At the ML-r2SCAN level, In-doped Cu at 850 K shows a free energy of segregation to grain boundaries of -0.54 eV.
According to ML-r2SCAN with HSE06 band edges, YIr on β-Ga2O3 (001) (remark: this method failed a lab check) has an electron barrier of -0.05 eV.
According to an ML model of the study of adsorption in HSE06 (starting from r2SCAN's structures), the (10-10) C1 Th1 surface [P-6m2] has an adsorption energy of H by HSE06 of -0.98 eV.
At the ML-r2SCAN level, Ba2 Ni1 Si3 [Fmmm] shows a plasma frequency of 2.69 eV.
According to ML-r2SCAN+rVV10, BaSr3Th6Sn2Bi6Sb4 [I4mm] has a plasma frequency of 2.48 eV.
According to ML-r2SCAN, W3Co3C [Fd-3m] has a plasma frequency of 2.26 eV.
According to ML-r2SCAN, Fe3 H2 Mo3 [Cmcm] has an estimated band gap of 0.00 eV.
At the ML-r2SCAN level, Bi1 Eu1 O6 Ra2 [R-3] shows a bulk modulus of 115 GPa.